Properties predicted by machine learning (not calculations):

[ML-r²SCAN+rVV10 with HSE06 band edges] tetragonal SrO2(001)/trigonal CaMg2Bi2(01-11) interface, coincidence cell 2: VBO (SrO2 relative to CaMg2Bi2) = -3.3 eV
[ML-r²SCAN+rVV10] amorphous Hf40Nb28Ti19La13 oxide (remark: a learned potential made the glass): elastic modulus = 110 GPa
[ML-r²SCAN] Mg3Ag2F8 (C2/m): electronic dielectric constant = 2.2
[ML-r²SCAN] Pd4La3CaLi8 (R3): B_0 = 36 GPa
[an ML model of the study of adsorption in HSE06+D4 (starting from r²SCAN+rVV10's structures)] AlGaMo (Cmcm), (010) face: ΔE_H* (HSE06+D4) = -0.3 eV
[ML-r²SCAN with HSE06's shift] a-In0.83P0.08Ti0.09O1.63 (remark: a learned potential made the glass; this method failed a lab check): estimated E_Tauc = 2.7 eV
[ML-r²SCAN with HSE06 band edges] TlHSO2 (Pnna), H vacancy (remark: further charges may be stable): E(+/0) - E_VBM = 1.1 eV
[ML-r²SCAN+rVV10 with HSE06 band edges] orthorhombic CaMnO3(010)/orthorhombic Ba2ZnSb2(010) interface: VBO (CaMnO3 relative to Ba2ZnSb2) = -2.2 eV